Machine-learning estimates, not calculations

m-hafnia, $\mathrm{Cu_{i}}$–$\mathrm{Ta_{Hf}}$ center by ML-estimated HSE06 hybrid DFT -> binding energy of the complex for neutral pair from neutral constituents (energy cost of separating the pair) 0.66 eV